ML estimates for possibly hypothetical materials (not simulated directly):

We ran ML-HSE06+SOC on the interface of AlAsP (P content 75%) with InAlAs (In content 81.25%) (substrate: In0.8125Al0.1875As(001)) (remark: this method failed a lab check) and found that its valence band offset E_v(first layer) − E_v(second layer) is -0.28 eV.
When the interface of InGaSb (In content 31.25%) with Hg0.25Mg0.75S0.9375Te0.0625 (substrate: InP(001)) is calculated with ML-HSE06+SOC (remark: this method failed a lab check), the valence band offset E_v(first layer) − E_v(second layer) is 2.20 eV.
We ran ML-HSE06+SOC on Si0.375Ge0.625/Si0.8125Ge0.1875 on GaAs(001) (remark: this method failed a lab check) and found that its valence band offset E_v(first layer) − E_v(second layer) is 0.24 eV.
We ran ML-HSE06+SOC on the interface of ZnSeTe (Te content 31.25%) with In0.125Ga0.875As0.1875P0.8125 (substrate: GaAs(001)) (remark: this method failed a lab check) and found that its valence band offset E_v(first layer) − E_v(second layer) is -0.05 eV.
We ran ML-HSE06+SOC on Al0.8125Ga0.1875Sb/Si0.25Ge0.75 on GaAs(110) (remark: this method failed a lab check) and found that its valence band offset E_v(first layer) − E_v(second layer) is 0.37 eV.
We ran ML-HSE06+SOC on the interface of InAlSb (In content 25%) with GaAsSb (Sb content 81.25%) (substrate: GaSb(001)) (remark: this method failed a lab check) and found that its valence band offset E_v(first layer) − E_v(second layer) is -0.22 eV.
When the interface of In0.5Al0.125Ga0.375P with InGaP (In content 18.75%) (substrate: GaAs(110)) is calculated with ML-HSE06+SOC (remark: this method failed a lab check), the valence band offset E_v(first layer) − E_v(second layer) is -0.14 eV.
We ran ML-HSE06+SOC on the interface of Al0.125Ga0.875As0.4375P0.5625 with Al0.4375Ga0.5625As0.75Sb0.25 (substrate: InP(001)) (remark: this method failed a lab check) and found that its valence band offset E_v(first layer) − E_v(second layer) is -0.09 eV.